LaRu2 on top of AlP (110) by ML-r²SCAN with HSE06 band edges (remark: this method failed a lab check) => ΦBn 0.57 eV
Hf2Pd on top of diamond (001) by ML-r²SCAN with HSE06 band edges (remark: this method failed a lab check) => ΦBn 3.93 eV
La2Ni3 on β-Ga2O3(100) by ML-r²SCAN with HSE06 band edges (remark: this method failed a lab check) => ΦBn 0.04 eV
VIr3 on ZnO(0001) by ML-r²SCAN with HSE06 band edges (remark: this method failed a lab check) => ΦBn -0.48 eV
ScB2 on top of 4H-SiC (0001) by ML-r²SCAN with HSE06 band edges (remark: this method failed a lab check) => ΦBn 1.31 eV
ScAg4 on top of AlN (000-1) by ML-r²SCAN with HSE06 band edges (remark: this method failed a lab check) => ΦBn 2.24 eV
ScAu on top of 6H-SiC (000-1) by ML-r²SCAN with HSE06 band edges (remark: this method failed a lab check) => ΦBn 1.19 eV
WNi4 on top of Si (110), with Au segregated at the interface by ML-r²SCAN with HSE06 band edges (remark: this method failed a lab check) => ΦBn 0.62 eV
TaAl3 on Cd2SeTe(001) by ML-r²SCAN with HSE06 band edges (remark: this method failed a lab check) => ΦBn -0.14 eV
HfRh on Ge(110) by ML-r²SCAN with HSE06 band edges (remark: this method failed a lab check) => ΦBn 0.53 eV
TaSn2 on top of InAlP2 (001) by ML-r²SCAN with HSE06 band edges (remark: this method failed a lab check) => ΦBn 1.21 eV
Y5Sn3 on top of H-terminated diamond (111) by ML-r²SCAN with HSE06 band edges (remark: this method failed a lab check) => ΦBn 3.86 eV
Sc5Pb3 on Si(110) by ML-r²SCAN with HSE06 band edges (remark: this method failed a lab check) => ΦBn 0.28 eV
Ni5Ga3 on top of 6H-SiC (000-1) by ML-r²SCAN with HSE06 band edges (remark: this method failed a lab check) => ΦBn 1.02 eV
Hf2Ni on top of AlGaN2 (10-10) by ML-r²SCAN with HSE06 band edges (remark: this method failed a lab check) => ΦBn 1.39 eV
TiGa3 on top of SiGe (001) by ML-r²SCAN with HSE06 band edges (remark: this method failed a lab check) => ΦBn 0.57 eV